Learned estimates of DFT results (not calculations)

Ir(001) on ZnO(11−20) by ML-r²SCAN+rVV10 with HSE06 band edges → Schottky barrier Φn 0.37 eV
Cr(110) on HfSiO4(101) by ML-r²SCAN+rVV10 with HSE06 band edges → Schottky barrier Φn 2.99 eV
Pb(111) on TiO2(110) (brookite structure) by ML-r²SCAN+rVV10 with HSE06 band edges → Schottky barrier Φn 0.43 eV
V(110) on ZrSiO4(100) (zircon structure) by ML-r²SCAN+rVV10 with HSE06 band edges → Schottky barrier Φn 1.76 eV
Ag(111) on Al2SiO5(101) by ML-r²SCAN+rVV10 with HSE06 band edges → Schottky barrier Φn 2.77 eV
W(110) on Sn-ended SrSnO3(010) by ML-r²SCAN+rVV10 with HSE06 band edges → Schottky barrier Φn 0.32 eV
Sn(100) on PbF2(110) by ML-r²SCAN+rVV10 with HSE06 band edges → Schottky barrier Φn 2.25 eV
Re(0001) on LiGaO2(100) by ML-r²SCAN+rVV10 with HSE06 band edges → Schottky barrier Φn 1.60 eV